crystal & symmetry & system & theory & DFT-RPBE adsorption energy E$_{ads}$ of H [eV] \\
\hline
AmCd$_3$O$_{16}$Ru$_4$ & I4$_1$ & (110) face & ML-RPBE & -1.40 \\